# Learned estimates of DFT results for known or invented materials

crystal & space group & theory & root-mean-square Fermi velocity [×10⁵ m/s] \\
\hline
Fe2Ni27Pd3W6 & C2/m & ML-r²SCAN & 1.86 \\
tetragonal CaCu4Sn2 & I4/mmm & ML-r²SCAN & 8.1 \\
monoclinic Fe2Pt3Sn2 & C2/m & ML-r²SCAN & 5.60 \\
orthorhombic La3Np2Se12Y3Zr2 & Pmmm & ML-r2SCAN+rVV10 & 4.05 \\
Lu4Sb3Te & Pmmm & ML-r2SCAN+rVV10 & 8.2 \\
Sc5In2Pd & I4/mcm & ML-r²SCAN & 2.04 \\
orthorhombic Au3Mg3Zn2 & Cmcm & ML-r²SCAN & 9.1 \\
Ni4SnSiC2 & P-6m2 & ML-r²SCAN & 4.95 \\
hexagonal MnRhSb & P-62m & ML-r²SCAN & 4.07 \\
trigonal BaSn2SrZn2 & P-3m1 & ML-r²SCAN & 4.10 \\
monoclinic MnSe6Ti2 & C2/m & ML-r2SCAN+rVV10 & 3.36 \\
Mg3IrAl3Ni2 & P-62m & ML-r²SCAN & 5.28 \\
orthorhombic In2SrZn4 & Cmmm & ML-r²SCAN & 10.2 \\
tetragonal AlRh2Sc3 & P4/mmm & ML-r²SCAN & 5.09 \\
orthorhombic Ag5IrSc6 & Immm & ML-r²SCAN & 4.17 \\
orthorhombic Al3RhTb2 & Fmm2 & ML-r²SCAN & 3.45 \\
orthorhombic AsInSb4 & Cmmm & ML-r²SCAN & 9.6 \\
orthorhombic Nb12Sb3V & Pmmm & ML-r²SCAN & 2.31 \\
cubic AsBiHf2 & F-43c & ML-r²SCAN & 3.90 \\
orthorhombic Al2BaIn & Cmcm & ML-r²SCAN & 6.21 \\
Pd6WAu2 & Immm & ML-r²SCAN & 4.07 \\
Hf5Mn8Ga5Ag2 & P4/mmm & ML-r²SCAN & 2.52 \\
GdPdZn & P3m1 & ML-r²SCAN & 5.02 \\
monoclinic P2SeSn6Te3 & C2/m & ML-r2SCAN+rVV10 & 6.68 \\
orthorhombic Al3CrTa12 & Pmmm & ML-r²SCAN & 2.44 \\
Sc12MgIn3 & P4/mmm & ML-r²SCAN & 2.68 \\
tetragonal AlBa2In3Pd4 & P-4m2 & ML-r²SCAN & 5.57 \\
orthorhombic Co2Ir9Sc3 & Immm & ML-r²SCAN & 2.74 \\
monoclinic Ba2GePd6Sn & C2/m & ML-r²SCAN & 4.43 \\
Y3Cu7B4Mo3 & P4/m & ML-r²SCAN & 2.91 \\
Sr3Pd2Al2 & Pbcm & ML-r²SCAN & 2.89 \\
monoclinic Ga4La3Pt2 & C2/m & ML-r²SCAN & 3.92 \\